{"formula": "ordered Cd0.5Zn0.5S(110) surface", "sg": "Pna2_1, no. 33", "xc": "ML-r²SCAN+rVV10", "γ_surf [J/m2]": 0.58}
{"formula": "zinc iron selenide Zn4FeSe5", "sg": "Cm, no. 8", "case": "(110) slab", "xc": "ML-r²SCAN", "γ_surf [J/m2]": 0.43}